1. Rb2SnO4 (space group Pnma), interstitial Zn: an ML model of the study of a defect (r2SCAN, against HSE06's band edges) (remark: further charges may be stable) defect's formation energy in mid-gap, under the growth that favours it 1.46 eV
2. ordered Sn0.5Ge0.5S (space group No. 4): ML-HSE06 electronic permittivity 9.9